ML-r2SCAN predicts that ReGaAl (space group I4mm) (remark: without LO-TO splitting) has a maximum zone-center phonon frequency (no LO-TO splitting) of 364 cm-1.
ML-r2SCAN gives Ca4Cd3ZnHf8O24 (space group Pmc21) (remark: without LO-TO splitting) a maximum zone-center phonon frequency (no LO-TO splitting) of 788 cm-1.
ML-r2SCAN gives Pb<sub>7</sub>Mn<sub>2</sub>Si<sub>6</sub>O<sub>21</sub> (space group R-3) (remark: without LO-TO splitting) a maximum zone-center phonon frequency (no LO-TO splitting) of 1050 cm-1.
ML-r2SCAN predicts that Cs2K2RuO4 (space group C2/m) (remark: without LO-TO splitting) has a maximum zone-center phonon frequency (no LO-TO splitting) of 672 cm-1.
ML-r2SCAN+rVV10 predicts that ScGeS<sub>3</sub> (space group P-31m) (remark: without LO-TO splitting) has a maximum zone-center phonon frequency (no LO-TO splitting) of 414 cm-1.
ML-r2SCAN+rVV10 predicts that MnZn<sub>4</sub>Si<sub>2</sub>As<sub>2</sub>Se<sub>2</sub>S<sub>4</sub> (space group P-1) (remark: without LO-TO splitting) has a maximum zone-center phonon frequency (no LO-TO splitting) of 495 cm-1.
ML-r2SCAN+rVV10 gives Cs2CdCl4 (space group Pnma) (remark: without LO-TO splitting) a maximum zone-center phonon frequency (no LO-TO splitting) of 291 cm-1.
ML-r2SCAN predicts that CaGdAl<sub>3</sub>O<sub>7</sub> (space group Cmm2) (remark: without LO-TO splitting) has a maximum zone-center phonon frequency (no LO-TO splitting) of 932 cm-1.
ML-HSE06+D3 gives BP (space group P63mc) (remark: without LO-TO splitting) a maximum zone-center phonon frequency (no LO-TO splitting) of 847 cm-1.
ML-HSE06 gives ZnC<sub>3</sub>O<sub>7</sub> (space group Cc) (remark: without LO-TO splitting) a maximum zone-center phonon frequency (no LO-TO splitting) of 1747 cm-1.
ML-r2SCAN gives ZnCuGe (space group P6<sub>3</sub>mc) (remark: without LO-TO splitting) a maximum zone-center phonon frequency (no LO-TO splitting) of 230 cm-1.
ML-r2SCAN gives CaPdAs (space group I4/mmm) (remark: without LO-TO splitting) a maximum zone-center phonon frequency (no LO-TO splitting) of 239 cm-1.
ML-r2SCAN+rVV10 predicts that BeZn<sub>3</sub>In<sub>4</sub>Te<sub>10</sub> (space group C2) (remark: without LO-TO splitting) has a maximum zone-center phonon frequency (no LO-TO splitting) of 424 cm-1.
ML-r2SCAN+U predicts that FeIn(LaO<sub>3</sub>)<sub>2</sub> (space group R-3c) (remark: without LO-TO splitting) has a maximum zone-center phonon frequency (no LO-TO splitting) of 666 cm-1.
ML-r2SCAN+U gives Ca<sub>2</sub>MgF<sub>6</sub> (space group P4<sub>2</sub>/mnm) (remark: without LO-TO splitting) a maximum zone-center phonon frequency (no LO-TO splitting) of 526 cm-1.
ML-r2SCAN predicts that TiCoB<sub>2</sub> (space group P4mm) (remark: without LO-TO splitting) has a maximum zone-center phonon frequency (no LO-TO splitting) of 825 cm-1.
ML-r2SCAN predicts that InAlS<sub>3</sub> (space group P6<sub>1</sub>) (remark: without LO-TO splitting) has a maximum zone-center phonon frequency (no LO-TO splitting) of 480 cm-1.
ML-r2SCAN predicts that CoCr<sub>3</sub>Te<sub>6</sub> (space group P-31m) (remark: without LO-TO splitting) has a maximum zone-center phonon frequency (no LO-TO splitting) of 235 cm-1.
ML-HSE06 predicts that CaTiO<sub>3</sub> (space group R-3) (remark: without LO-TO splitting) has a maximum zone-center phonon frequency (no LO-TO splitting) of 703 cm-1.
ML-r2SCAN gives Co2CuGe2 (space group Pmma) (remark: without LO-TO splitting) a maximum zone-center phonon frequency (no LO-TO splitting) of 328 cm-1.
ML-r2SCAN predicts that MgCd<sub>7</sub>O<sub>8</sub> (space group P3m1) (remark: without LO-TO splitting) has a maximum zone-center phonon frequency (no LO-TO splitting) of 533 cm-1.
ML-r2SCAN+rVV10 gives Cs<sub>3</sub>In<sub>2</sub>AlTe<sub>6</sub> (space group I4/mcm) (remark: without LO-TO splitting) a maximum zone-center phonon frequency (no LO-TO splitting) of 300 cm-1.
ML-r2SCAN predicts that La<sub>2</sub>YInO<sub>6</sub> (space group P2<sub>1</sub>/c) (remark: without LO-TO splitting) has a maximum zone-center phonon frequency (no LO-TO splitting) of 618 cm-1.
ML-r2SCAN gives Ag<sub>2</sub>Cu(SO<sub>4</sub>)<sub>2</sub> (space group Pnma) (remark: without LO-TO splitting) a maximum zone-center phonon frequency (no LO-TO splitting) of 1205 cm-1.